Learned estimates of DFT results for materials that may not exist:

When Mg5InPt6 (Immm) is calculated with ML-r²SCAN, the estimated bandgap energy is 0.00 eV.